# Machine-learning estimates for materials that may not exist (not calculations)

ML-DFT-r2SCAN predicts that the crystalline Tc/amorphous Al₂O₃ interface, with 7 O/nm² at the interface (remark: a learned potential made the glass) has an unrelaxed work of separation of 1.62 J/m^2.
ML-DFT-r2SCAN predicts that the crystalline NbZrC₂/amorphous ZrO₂ interface, with 7 O/nm² at the interface (remark: a learned potential made the glass) has an unrelaxed work of separation of 2.98 J/m^2.
ML-DFT-r2SCAN gives the Al₃Mg/amorphous HfO₂ interface, with 4.5 O/nm² at the interface (remark: a learned potential made the glass) an unrelaxed work of separation of 3.21 J/m^2.
ML-DFT-r2SCAN predicts that the crystalline Ni₃W/amorphous Al₂O₃ interface (remark: a learned potential made the glass) has an unrelaxed work of separation of 2.03 J/m^2.